Surrogate-model predictions

Within surrogate r²SCAN+rVV10, rhombohedral NiTiO3 (0001) covered by tetragonal Ta2Si (112) (remark: this method failed a lab check: work of separation) is found to have a work per unit area to separate the interface into two free surfaces of 2.7 J/m².
Within surrogate r²SCAN+rVV10, tetragonal Ca4As2O (101) covered by hexagonal NbSe2 (0001) (remark: this method failed a lab check: work of separation) is found to have a work per unit area to separate the interface into two free surfaces of 0.9 J/m².
tetragonal W2B (101) covered by delafossite PtCoO2 (01-12) was studied in surrogate r²SCAN+rVV10, where its work per unit area to separate the interface into two free surfaces equals 3.4 J/m².
Within surrogate r²SCAN+rVV10, cubic CoAl (100) covered by cubic DyH2 (110) is found to have a work per unit area to separate the interface into two free surfaces of 3 J/m².
orthorhombic InVO4 (010) covered by tetragonal HfH2 (101) was studied in surrogate r²SCAN+rVV10 (remark: this method failed a lab check: work of separation), where its work per unit area to separate the interface into two free surfaces equals 2 J/m².
half-Heusler TmNiSb (110) covered by tetragonal Hf3Ge2 (110) was studied in surrogate r²SCAN+rVV10 (remark: this method failed a lab check: work of separation), where its work per unit area to separate the interface into two free surfaces equals 2.9 J/m².
Within surrogate r²SCAN+rVV10, rhombohedral Ca2PI (0001) covered by orthorhombic Ag5SbS4 (010) is found to have a work per unit area to separate the interface into two free surfaces of 0.4 J/m².
rhombohedral RbDyO2 (0001) covered by cubic HfW2 (111) was studied in surrogate r²SCAN+rVV10 (remark: this method failed a lab check: work of separation), where its work per unit area to separate the interface into two free surfaces equals 0.5 J/m².
P63/mmc Er(0001) on Pm-3m TbZn(110) was studied in surrogate r²SCAN+rVV10, where its work per unit area to separate the interface into two free surfaces equals 2.4 J/m².
hexagonal Ti (0001) covered by cubic LaNi2 (111) was studied in surrogate r²SCAN+rVV10, where its work per unit area to separate the interface into two free surfaces equals 2.9 J/m².
Fm-3m ThN(100) on P4/mmm MnIr(112) was studied in surrogate r²SCAN+rVV10, where its work per unit area to separate the interface into two free surfaces equals 2.8 J/m².
Within surrogate r²SCAN+rVV10, CsCl-type PrCd (110) covered by cubic Nb3Sn (100) is found to have a work per unit area to separate the interface into two free surfaces of 2.5 J/m².
tetragonal Nb21S8 (100) covered by orthorhombic PtSi (011) was studied in surrogate r²SCAN+rVV10, where its work per unit area to separate the interface into two free surfaces equals 3.1 J/m².
Within surrogate r²SCAN+rVV10, hexagonal CdS (10-10) covered by cubic RuSi (100) is found to have a work per unit area to separate the interface into two free surfaces of 1.2 J/m².
rhombohedral Ca2AsI (0001) covered by α-Ga (111) was studied in surrogate r²SCAN+rVV10 (remark: this method failed a lab check: work of separation), where its work per unit area to separate the interface into two free surfaces equals 0.3 J/m².
Within surrogate r²SCAN+rVV10, rock-salt TmN (100) covered by cubic Si (100) is found to have a work per unit area to separate the interface into two free surfaces of 1.6 J/m².
Within surrogate r²SCAN+rVV10, pyrochlore Bi2Ir2O7 (111) covered by tetragonal Ti2N (110) is found to have a work per unit area to separate the interface into two free surfaces of 4.7 J/m².
cubic Ar (111) covered by rock-salt NdTe (100) was studied in surrogate r²SCAN+rVV10 (remark: this method failed a lab check: work of separation), where its work per unit area to separate the interface into two free surfaces equals 0.1 J/m².
P42/mnm RuO2(100) on P4/mbm Nb3B2(110) was studied in surrogate r²SCAN+rVV10, where its work per unit area to separate the interface into two free surfaces equals 5.3 J/m².
Within surrogate r²SCAN+rVV10, R-3m RbLuO2(0001) on I4/mcm KN3(100) is found to have a work per unit area to separate the interface into two free surfaces of 0.3 J/m².
Within surrogate r²SCAN+rVV10, orthorhombic FeAl3Si2 (100) covered by hexagonal MoC (11-20) is found to have a work per unit area to separate the interface into two free surfaces of 3.6 J/m².
Within surrogate r²SCAN+rVV10, P-62m TaN(10-11) on P63/mmc ZrNi3(10-10) is found to have a work per unit area to separate the interface into two free surfaces of 3.7 J/m².
perovskite LaLuO3 (001) covered by trigonal CaMg2Sb2 (0001) was studied in surrogate r²SCAN+rVV10, where its work per unit area to separate the interface into two free surfaces equals 1.2 J/m².
Within surrogate r²SCAN+rVV10, I41/amd LuPO4(100) on R-3m SrUO4(01-12) is found to have a work per unit area to separate the interface into two free surfaces of 0.9 J/m².